Approximate values from a learned model for known or invented materials (not simulated directly):

Q: What does ML-r2SCAN+rVV10 give for amorphous Ge₄₀As₇Te₅₃ (remark: a learned potential made the glass)?
A: The formation energy per atom (E_form) is 0.1 eV/atom.

Task: estimate the ML-r2SCAN with hybrid band edges result for GaN with an amorphous Zr₀.₆Sc₀.₄O₁.₈ overlayer (remark: a learned potential made the glass; this method failed a lab check).
Answer: conduction-edge offset (Zr₀.₆Sc₀.₄O₁.₈ minus GaN) 1.5 eV

Q: What does ML-r2SCAN+rVV10 give for amorphous (La₂O₃)₀.₉₆₁(TiO₂)₀.₀₃₉ (remark: a learned potential made the glass)?
A: The formation energy per atom (E_form) is -3.7 eV/atom.

Task: estimate the ML-r²SCAN result for Ba2Ca4In3SiPt2 (R3m).
Answer: plasma energy ħω_p 2.4 eV

Task: estimate the ML-r²SCAN result for Ba5Nb4In (P4/mmm).
Answer: E_f 0.1 eV/atom

Q: What does ML-r²SCAN give for a neutral O vacancy in KCrO2 (R-3m) (O-rich)?
A: The formation energy E_f is 5.9 eV.

Task: estimate the ML-HSE result for Cl₆RbSbSr (P312).
Answer: predicted E_gap 4.4 eV

Q: What does ML-RPBE give for a (1 0 0)-oriented surface of Hf₃La₉Mg₄N₁₆ (I4/mmm)?
A: The adsorption energy of atomic hydrogen at the GGA-RPBE level is -1.3 eV.

Task: estimate the ML-r2SCAN+U and HSE06 result for Nb₂O₁₂P₂SrV (Imm2).
Answer: ε(0) 14

Q: What does ML-r²SCAN give for a (0 1 0)-oriented surface of NaSbO₂ (sodium antimonite) (C2/c) (from the bulk band edges)?
A: The valence band maximum below the vacuum level is 4.5 eV.

Task: estimate the ML-r2SCAN+rVV10 result for the ZrOCl bilayer (remark: this method failed a lab check).
Answer: work of separation 0.23 J/m2

Q: What does ML-r²SCAN give for As₂Bi₄Se₃ (P-3m1)?
A: The bulk modulus B0 is 30 GPa.

Q: What does ML-r2SCAN+rVV10 with HSE06 band edges give for a rhombohedral CaPdF₆ (01-12)/hexagonal MgTe (10-10) junction?
A: The valence band discontinuity ΔEv (positive if higher in CaPdF₆) is -3.1 eV.

Q: What does ML-r2SCAN+rVV10 with HSE06 band edges give for monolayer α-In2Se3 (octahedral In down) on NiSi2(111) (remark: this method failed a lab check)?
A: The electron injection barrier is -0.4 eV.

Task: estimate the ML-r²SCAN result for amorphous SiO2/HfO2 with an oxide layer of 75% Ba and 25% Tb (remark: a learned potential made the glass; this method failed a lab check; the HfO2 is largely crystalline).
Answer: change in threshold voltage -1.16 V

Q: What does ML-r2SCAN+rVV10 give for the Ac₂I₅ bilayer (remark: this method failed a lab check)?
A: The work of separation is 0.22 J/m2.